Estimates, from a fitted model

For each compound: ML-estimated band gap [electron volts]; ML-estimated formation energy [eV atom⁻¹]; ML-estimated thermal conductivity [W/(m K)]
Ga3 Nd1 S6 = 2.67 -1.33 1.09
MoS0.57Se1.43 = 1.63 -0.83 24.0
LaZn0.12Cd2.88P3 = 0.79 -0.63 2.18
Ce0.95Gd0.05O2 = 3.20 -3.81 9.4
Ge0.22Sn0.78S = 1.27 -0.49 0.91
BAs0.75P0.25 = 1.90 -0.29 264
Mg0.96Cu0.04O = 4.24 -3.01 19.2
Cu2Si0.35Sn0.65S3 = 1.37 -0.47 1.73
Mo1 Na3 Ni1 O8 P1 = 2.91 -2.15 1.84
O6 Rb1 Se2 Yb1 = 3.42 -1.97 1.93
Cs0.8Rb0.2B3O5 = 6.80 -2.66 2.63
K0.6Na5.4PIO5 = 4.82 -2.14 1.39
Na0.49K0.51AsSe2 = 1.88 -0.63 0.89
Ba2V1.94ZnP0.06O8 = 3.44 -2.78 1.68
Er2 O11 Se1 Ta2 = 4.18 -2.90 1.97
In0.9Tl0.88Sn0.12Se2 = 1.65 -0.55 0.437